At the ML-r2SCAN+U level, Mn5In10Cu3Mo2O30 (space group R3m) shows a modulus of rigidity (G) of 52 GPa.
At the ML-DFT (r2SCAN) level, Ta2RuZnBi2 (space group I-42d) (300 K) shows an isotopically pure lattice thermal conductivity of 7.6 W/m-K.